Machine-learning estimates, not calculations

β-Ga2O3, Mo at a Ga site next to a Li interstitial / surrogate HSE06 (remark: shallow levels aren't counted) / thermodynamic +3/+2 level above the valence band: 1.7 eV
3C-SiC, Cl on C's site next to interstitial Li / surrogate HSE06 (remark: shallow levels aren't counted) / transition level above valence band (+4/+3): 0.77 eV